Estimated by a model fitted to DFT

| Crystal | Space group | System | Theory | Result |
|---|---|---|---|---|
| rock-salt MgO | - | Fe interstitial and substitutional Al on the Mg site on neighbouring sites | ML-predicted HSE06 | energy released by the reaction Al_Mg(+1) + Fe_i(0) + 2 e⁻ → Al_Mg–Fe_i(-1) 0.43 eV |
| 4H-SiC | - | nearest-neighbour pair of B occupying one Si site and the Be_C substitutional defect | ML-estimated HSE06 | energy released by the reaction B_Si(-1) + Be_C(-1) → B_Si–Be_C(-2) 0.23 eV |
| diamond cubic Si | Fd-3m | S replacing a Si atom beside La at a Si site | ML-predicted HSE06 | energy lowering upon pairing, La_Si(-1) + S_Si(+1) → La_Si–S_Si(0) 1.8 eV |
| α-Al2O3 | - | Sn on the Al sublattice and interstitial Al side by side | surrogate HSE06 | binding energy at E_F = mid-gap -0.32 eV |
| alpha-quartz SiO2 | - | potassium on the silicon site paired with a potassium atom at an interstitial site | ML-HSE06 | binding energy of the complex formed via K_Si(0) + K_i(+1) → K_Si–K_i(+1) 1.58 eV |
| HfO2 | Pca21 | Na_Hf-W_Hf complex | ML-HSE06 | binding energy of the -2 complex 0.84 eV |
| quartz-type GeO2 | - | extra, interstitial carbon atom beside a F_O substitution | ML-estimated HSE06 | association energy for F_O(-1) + C_i(0) → F_O–C_i(-1) 2.17 eV |
| rutile TiO2 | - | N substituting for O with B substituting for Ti as its nearest neighbour | ML-HSE06 | reaction energy gain for B_Ti(-1) + N_O(-1) → B_Ti–N_O(-2) 0.02 eV |
| germanium | - | Te_Ge-Na_i pair | ML-predicted HSE06 | binding energy (attraction positive) for Te_Ge(+2) + Na_i(+1) → Te_Ge–Na_i(+3) -0.54 eV |
| SiGe, ordered as zinc blende (the real alloy is random) | - | P on Si's site next to interstitial K | surrogate HSE06 | binding energy (positive if they attract) (between neutral defects) 0.17 eV |
| beta-Ga2O3 | - | As on O's site next to Si on O's site | surrogate HSE06 | neutral binding energy 1.68 eV |
| fluorite CaF2 | - | Y_Ca-H_i pair | surrogate HSE06 | pair binding energy for a Fermi level at mid-gap -0.4 eV |